{"formula": "VCdSbRhO3", "sg": "P1", "xc": "ML-r²SCAN+rVV10", "modulus of elasticity [GPa]": 96}
{"formula": "RuO(AsO4)", "sg": "#15", "xc": "ML-r²SCAN shifted to the HSE06 gap", "refractive index at 589 nm": 3.6}
{"formula": "Ti5Ge2As2", "sg": "Cmce", "xc": "ML-DFT (r2SCAN)", "imaginary relative permittivity (2nk) at 633 nm": 15}
{"formula": "BaTeO3 (barium tellurite)", "sg": "#62", "case": "at 300 K", "xc": "ML-r²SCAN+U", "median velocity of the phonons responsible for heat conduction [km/s]": 1.9}
{"formula": "Nb7VAs8O40", "sg": "#14", "xc": "ML-DFT (r2SCAN)", "phonon free energy Fph(200 K) [meV atom⁻¹]": 67}
{"formula": "Sr10Zn6Cu5Rh15O4", "sg": "#5", "xc": "ML-DFT (r2SCAN)", "phonon free energy Fph(298 K) [meV atom⁻¹]": -29}
{"formula": "Li2Al4CdSnTe9Se", "sg": "#8", "xc": "ML-r²SCAN+rVV10 and r²SCAN", "maximum energy harvesting figure of merit [GPa]": 0.2}
{"formula": "Gd6Sn2Ge4O21", "sg": "#87", "case": "(100)-oriented surface, from the bulk band edges", "xc": "ML-hybrid DFT (HSE06)", "electron affinity (EA) [eV]": 2.7}
{"formula": "Ba5Mg5Se4S4O2", "sg": "#79", "xc": "ML-r²SCAN+rVV10", "predicted derivative of the band gap with respect to ln V [eV]": 1.2}
{"formula": "Ti4Ta3Al9", "sg": "#123", "xc": "ML-DFT (r2SCAN)", "reflectivity (633 nm) [%]": 56}
{"formula": "Cs4Au6Se5", "sg": "#157", "xc": "ML-r²SCAN+rVV10", "phonon free energy Fph(50 K) [meV atom⁻¹]": 14}
{"formula": "Li2HgGeO4", "sg": "Pmn21", "case": "at 300 K", "xc": "ML-DFT (r2SCAN)", "lattice thermal diffusivity [mm²/s]": 1.2}
{"formula": "YMg5Au2", "sg": "#71", "xc": "ML-DFT (r2SCAN)", "bulk modulus (K) [GPa]": 60}
{"formula": "Rb2MgO2", "sg": "#72", "xc": "ML-r²SCAN with spin–orbit coupling", "r²SCAN bandgap including SOC [eV]": 3.1}
{"formula": "Ba7Sb3S2", "sg": "#139", "xc": "ML-r²SCAN+rVV10", "C44 [GPa]": 8}
{"formula": "Sc2ZnZr3", "sg": "#69", "xc": "ML-DFT (r2SCAN)", "Fermi-level density of states [per eV per atom]": 1.1}
{"formula": "CaFeOF3", "sg": "#11", "xc": "ML-r²SCAN+U", "maximum local moment m_max [μB]": 4}
{"formula": "Gd2(CN2)3", "sg": "#167", "case": "at 300 K", "xc": "ML-DFT (r2SCAN)", "median mean free path of heat-carrying phonons [nm]": 19}
{"formula": "Sr3Ca7ScZnGa2", "sg": "#44", "xc": "ML-DFT (r2SCAN)", "absorption cross section per particle volume (C_abs/V) for a small sphere immersed in water, 700 to 1350 nm [μm²/μm³]": 6.8}
{"formula": "IrGa6", "sg": "P4/mmm", "xc": "ML-DFT (r2SCAN)", "ρλ [×10⁻¹⁶ Ω m²]": 16}
{"formula": "NdGaO3 (NGO)", "sg": "#167", "case": "at 300 K", "xc": "ML-DFT (r2SCAN)", "heat-capacity-weighted anharmonic linewidth-to-frequency ratio in percent": 4.2}
{"formula": "Sr3Cu2Sc2O5S2", "sg": "#139", "xc": "ML-DFT (r2SCAN)", "C33 [GPa]": 130}
{"formula": "Ca2YIrO6", "sg": "#14", "xc": "ML-DFT (r2SCAN)", "spin polarization at EF [%]": -99}
{"formula": "Pm-3m ScAl3(111) on P42/mnm MgF2(100), fit 2", "xc": "ML-r²SCAN+rVV10", "minimum interfacial distance [Å]": 2.0}
{"formula": "SrCa2O3", "sg": "#71", "xc": "ML-DFT (r2SCAN)", "electron-polaron binding energy Eb [meV]": 168}
{"formula": "KMo2SbO8", "sg": "#2", "xc": "ML-DFT (r2SCAN)", "E_coh [eV per atom]": 5.1}
{"formula": "hexagonal C(0001) contact to GaF3(0001), fit 2", "xc": "ML-r²SCAN+rVV10 with HSE06 band edges", "remark": "this method failed a lab check", "p-type Schottky barrier [eV]": 7.0}
{"formula": "K4BaP2S8", "sg": "Ibam", "case": "at 300 K", "xc": "ML-r²SCAN+rVV10", "τ_median of heat-conducting phonons [ps]": 3.6}
{"formula": "Sc10Co2Rh3N5", "sg": "#31", "xc": "ML-DFT (r2SCAN)", "visible transmittance T_vis at a film thickness of 10 nm [%]": 33}
{"formula": "Au(100)/VRh3(110) interface", "xc": "ML-r²SCAN+rVV10", "contact potential difference Φ(Au) − Φ(VRh3) [eV]": 0.9}
{"formula": "Ti3Ir5", "sg": "#72", "xc": "ML-DFT (r2SCAN)", "SOC-corrected cohesive energy [eV per atom]": 6.6}
{"formula": "Fe5Ni2Ga", "sg": "Pbam", "xc": "ML-DFT (r2SCAN)", "ΔHf (incl. SOC) [eV per atom]": -0.1}